Rough figures, taken from calculations and perturbed at random.

We report the approximate HSE06 binding energy (positive if they attract) (As_Si(+1) + C_i(0) → As_Si–C_i(+1)) for As on Si's site next to interstitial C in diamond cubic Si (Fd-3m) as 0.20 eV.
Based on approximate HSE06, the binding energy (positive if they attract) (As_Si(+1) + Pt_Si(-1) + e⁻ → As_Si–Pt_Si(-1)) for the As–Pt complex (As(Si)–Pt(Si)) in c-elemental silicon is estimated at about 1.34 eV.
For the binding energy (positive if they attract) (N_O(-1) + Ta_Hf(-1) → N_O–Ta_Hf(-2)) of the N–Ta complex (N(O)–Ta(Hf)) in hafnium zirconate (Pc, compositionally ordered alloy), approximate PBE0 yields about -0.16 eV.
For reference, the approximate HSE06 binding energy (positive if they attract) (Al_Ge(0) + P_Ge(+1) → Al_Ge–P_Ge(+1)) for the Al–P complex (Al(Ge)–P(Ge)) in alpha-quartz germanium(IV) oxide (P3121) is about -0.1 eV.
In the case of the Ge–H complex (Ge(Si)–H(i)) in beta-trisilicon tetranitride (P63/m), the binding energy (positive if they attract) (Fermi level at the valence band's top) from approximate HSE06 is 0.38 eV.
